Wherever a method is named below, the value is a machine-learned estimate of what it would give, not a calculation or measurement. Some random noise has been added.

If you need the pair binding energy (neutral pair from neutral constituents, energy cost of separating the pair) for the Ni_Si–Vac_O center in Si2N2O (Cmc21, No. 36), ML-predicted HSE06 hybrid DFT gives about 4.1 eV.
The ML-predicted r2SCAN meta-GGA prediction for the bulk-to-interface transfer energy (dopant energy at the best interface site minus that in the semiconductor) of an interstitial boron atom sitting between the V film and the SiGe(110) surface (remark: an idealized interface) is about -3.1 eV.
For the silicon-carbon pair (Si_O–C_i) in anatase titania (I4_1/amd), the E_bind (positive = bound) for neutral pair from neutral constituents at the ML-predicted HSE06 hybrid DFT level of theory is 3.6 eV.
Method: ML-predicted HSE06 hybrid DFT; property: E_bind (neutral defects, isolated defects minus complex); structure: Sn_Si–Co_i in zinc-blende Si0.5Ge0.5 (an ordered alloy); value: 0.6 eV.
Our ML-predicted r2SCAN meta-GGA estimate of the work of adhesion (energy per area to part the interface into relaxed surfaces, leaving the impurity where the energy is lower) for orthorhombic perovskite-structured LaScO3(100) coated with NiAl(110), with an amount of hydrogen equivalent to 0.56 ML at the boundary (remark: not checked against measurements) is 1.1 J/m^2.
Checked the ML-predicted HSE06 hybrid DFT binding energy E$_b$ for neutral defects (positive if bound) for the Sb$_{\mathrm{B}}$-V$_{\mathrm{B}}$ associate in hexagonal BN and got about 6.6 eV.
We report the ML-predicted r2SCAN meta-GGA work of separation for the Re(0001)-on-tugarinovite-structured MoO2(-101) interface carrying 2.5e14 fluorine atoms per square centimetre (remark: not checked against measurements) as 1.9 J/m^2.
What does ML-predicted HSE06 hybrid DFT give for the binding energy of the complex (isolated defects minus complex) for neutral defects of the gold-aluminum pair (Au_B–Al_i) in BN (F-43m)? 4.89 eV.
If you need the relaxed film-substrate work of separation for the Cr(110)/fluorite-structured CaF2(111) interface after the addition of 7.9 silicon atoms per square nanometre (remark: this method failed a lab check: a work of adhesion's change between two substrates), ML-predicted r2SCAN+rVV10 gives 0.5 J/m^2.
Within the ML-predicted HSE06 hybrid DFT approximation, the binding energy (positive if they attract) (between neutral defects) for the oxygen-aluminum pair (O_P–Al_In) in indium phosphide (InP) takes the value 0.57 eV.
Within ML-predicted HSE06 hybrid DFT, the pair binding energy for neutral pair from neutral constituents (> 0 is attractive) for the Hf-Cr pair (Hf_i–Cr_Zr) in baddeleyite (zirconia) comes to 6.0 eV.
The binding energy E_b (neutral defects, energy released on pairing) that ML-predicted HSE06 hybrid DFT assigns to the (Niᵢ + Auᵢ) complex in GaAs (gallium monoarsenide) is 1.14 eV.
For the minimum segregation energy (interface minus semiconductor interior, at the most favourable site) for an extra gold atom between lattice sites located at the Ge(110)/W2B boundary (remark: an idealized interface), the ML-predicted r2SCAN meta-GGA value is -3.00 eV.
